Rough figures, taken from calculations and perturbed at random

## monoclinic HfO$_{2}$ (P2$_{1}$/c), Ca-N pair (CaHf–NO)
approximate HSE06 results
binding energy (positive if they attract) (Fermi level at mid-gap): -0.66 eV

## 4H-SiC, C-H pair (C$_{\mathrm{Si}}$–H$_{\mathrm{i}}$)
approximate HSE06 results
binding energy (positive if they attract) (between neutral defects): 2 eV